Estimated by a model fitted to DFT

ML-HSE06 run on monoclinic Ga2O3, Ga_i–Mo_Ga complex (remark: shallow levels aren't counted) finished: Ec − ε(2+/+) = 0.54 eV